Surrogate-model predictions:

crystal  space group  method  enthalpy of formation [eV/atom]
Ba2CaMg2ZnS6  P2_1/c, No. 14  ML-DFT (r2SCAN)  -1.9
intermetallic Mg3Cu3Be  P3m1, No. 156  ML-DFT (PBEsol)  0.0